Estimated by a model fitted to DFT

* orthorhombic SrSnO3(001) with a cubic ZrRh3(100) overlayer: surrogate r2SCAN+rVV10 (remark: this method failed a lab check: work of separation) work of separation 2.74 J/m²